Surrogate-model predictions

We ran ML-r2SCAN+rVV10 on Pb (111)/GeO2 (110) (rutile type) (remark: this method failed a lab check: a work of adhesion's change between two substrates) and found that its work of separation is 0.72 J/m².
We ran ML-r2SCAN+rVV10 on Zn3Mo2O9 (001) covered by Hf3Ge2 (100) (remark: this method failed a lab check: work of separation) and found that its work of separation is 2.94 J/m².
When β-W (110) covered by Au (111) is calculated with ML-r2SCAN+rVV10, the work of separation is 4.04 J/m².
When WSe2 (0001) covered by CuInSe2 (101) is calculated with ML-r2SCAN+rVV10, the work of separation is 0.23 J/m².
When AuZn (110) covered by PtTe (0001) is calculated with ML-r2SCAN+rVV10, the work of separation is 0.97 J/m².
We ran ML-r2SCAN+rVV10 on P-6m2 NbN(10-11) on I4/mmm Bi2O2Te(101) (remark: this method failed a lab check: work of separation) and found that its work of separation is 2.57 J/m².
We ran ML-r2SCAN+rVV10 on TaN (11-20) [P-6m2] covered by tetragonal MoO2 (101) and found that its work of separation is 3.71 J/m².
When Be (0001) covered by ScAs (100) is calculated with ML-r2SCAN+rVV10, the work of separation is 1.32 J/m².
When PdCoO2 (01-12) covered by K (110) is calculated with ML-r2SCAN+rVV10, the work of separation is 1.23 J/m².
We ran ML-r2SCAN+rVV10 on SiGe (110) covered by Hf5Ge3 (10-10) (remark: this method failed a lab check: work of separation) and found that its work of separation is 3.3 J/m².
We ran ML-r2SCAN+rVV10 on Ce (001)/fluorite-structured CaF2 (111) (remark: this method failed a lab check: a work of adhesion's change between two substrates) and found that its work of separation is 0.69 J/m².
We ran ML-r2SCAN+rVV10 on AgAlTe2 (101) covered by NbP (001) (remark: this method failed a lab check: work of separation) and found that its work of separation is 2.42 J/m².
We ran ML-r2SCAN+rVV10 on Pd (001)/Hf-ended orthorhombic perovskite-structured SrHfO3 (010) (remark: this method failed a lab check: a work of adhesion's change between two substrates) and found that its work of separation is 1.49 J/m².
When Al (001)/δ-MoN-structured MoN (10−11) is calculated with ML-r2SCAN+rVV10 (remark: this method has passed no lab check, and failed one on pairs that react), the work of separation is 3.07 J/m².
We ran ML-r2SCAN+rVV10 on La3TaO7 (100) covered by SrMoO4 (001) and found that its work of separation is 0.63 J/m².
When Tl (0001)/caesium chloride-structured RuSi (110) is calculated with ML-r2SCAN+rVV10 (remark: this method has passed no lab check, and failed one on pairs that react), the work of separation is 1.44 J/m².
We ran ML-r2SCAN+rVV10 on Tl (0001)/wurtzite-structured ZnO (10−10) (remark: this method failed a lab check: a work of adhesion's change between two substrates) and found that its work of separation is 0.77 J/m².
When ZrMo2 (111) covered by CoSi (111) is calculated with ML-r2SCAN+rVV10, the work of separation is 4.78 J/m².
We ran ML-r2SCAN+rVV10 on AgCoO2 (0001) covered by LaCrO3 (110) and found that its work of separation is 1.53 J/m².
When Cu (100) covered by Na (110) is calculated with ML-r2SCAN+rVV10, the work of separation is 1.27 J/m².
We ran ML-r2SCAN+rVV10 on TbHg (100) covered by HfMo2 (100) and found that its work of separation is 4.05 J/m².
When NbIr (101) covered by Pb (100) is calculated with ML-r2SCAN+rVV10, the work of separation is 2.12 J/m².
When SrF2 (110) covered by LaZn (100) is calculated with ML-r2SCAN+rVV10 (remark: this method failed a lab check: work of separation), the work of separation is 0.7 J/m².
We ran ML-r2SCAN+rVV10 on Ba (110)/orthorhombic perovskite-structured LaGaO3 (010) (remark: this method failed a lab check: a work of adhesion's change between two substrates) and found that its work of separation is 2.93 J/m².
We ran ML-r2SCAN+rVV10 on Ca2Ga2O5 (110) covered by Cu3Al (021) (remark: this method failed a lab check: work of separation) and found that its work of separation is 1.38 J/m².
When Mo2N (100) covered by fcc Co (111) is calculated with ML-r2SCAN+rVV10, the work of separation is 3.78 J/m².
We ran ML-r2SCAN+rVV10 on FeSi (100) covered by V (110) (remark: this method failed a lab check: work of separation) and found that its work of separation is 5.44 J/m².
We ran ML-r2SCAN+rVV10 on Pt (100) covered by Co2FeAl (100) and found that its work of separation is 5.96 J/m².
When hexagonal MoS2 (0001) covered by PtCoO2 (01-12) is calculated with ML-r2SCAN+rVV10 (remark: this method failed a lab check: work of separation), the work of separation is 0.74 J/m².
We ran ML-r2SCAN+rVV10 on Sr3P2O8 (0001) covered by CaHCl (001) and found that its work of separation is 0.21 J/m².
We ran ML-r2SCAN+rVV10 on CaZn2As2 (0001) covered by Ta3AlC2 (0001) (remark: this method failed a lab check: work of separation) and found that its work of separation is 2.5 J/m².
When SrTl (110) covered by NiB (111) is calculated with ML-r2SCAN+rVV10, the work of separation is 1.92 J/m².